Estimates for ideal, clean interfaces

We ran surrogate r²SCAN+rVV10 on a film of Pm-3m NdHg(111) on P4/nmm Bi2OS2(001) (remark: this method failed a lab check: work of separation) and found that its work of separation is 1.9 J/m².